Machine-learned estimates follow: all values approximate what the named method would give, and none is a calculation or measurement. Some random noise has been added.

In this work, the interface segregation energy for the Al_Si substitutional defect where Sn (white tin) meets Si(001) (remark: an idealized interface) at the ML-estimated r2SCAN level is -0.92 eV.
The ML-estimated HSE06 neutral-pair binding energy for Si2N2O (Cmc21) with an extra Ta atom between lattice sites sitting right next to a single Co atom replacing Si is about 6.4 eV.
For N on the Si sublattice at the junction of EuSi2 and Si(110) (remark: an idealized interface), the ML-estimated r2SCAN interfacial segregation energy is -4.3 eV.
The ML-estimated HSE06 data give the defect-pair binding energy (all species neutral, positive for attraction) for the Ag interstitial and an extra C atom between lattice sites on neighbouring sites in Si as 1.0 eV.
System: the Zn_Si substitutional defect at the buried interface of amorphous Ti0.8B0.2O1.63N0.18-covered SiGe(001) (remark: an idealized interface; a learned potential made the glass); functional: ML-estimated r2SCAN; segregation energy (minimum dopant energy over interface sites minus its energy within the semiconductor): -0.64 eV.
Estimated relaxed separation work (lower of the values for leaving the impurity on the film or on the substrate) for Al-ended 211 MAX-type Ti2AlC(0001) coated with Co(0001), with a sheet density of 6.9e14 S atoms per cm² at the boundary (remark: this method has passed no lab check, and failed one on pairs that react) (ML-estimated r2SCAN+rVV10): 1.2 J/m².
Going by ML-estimated r2SCAN, the solute segregation energy (energy with the dopant at its preferred interface site less that with it in the semiconductor) for a single Li interstitial sitting between the Ga film and the Si(110) surface (remark: an idealized interface) should be -0.98 eV.
We report the ML-estimated r2SCAN interface segregation energy (referenced to the dopant inside the semiconductor, negative if the best interface site attracts it) for a single Se atom replacing Si at the Pt2Sn3 (relaxed from COD 1522860)/Si(001) interface (remark: an idealized interface) as -2.0 eV.
